LaIn$_3$B (space group Pm$\bar{3}$m) / ML-r²SCAN / mean linear thermal expansion at 300 K: 15.0 ppm/K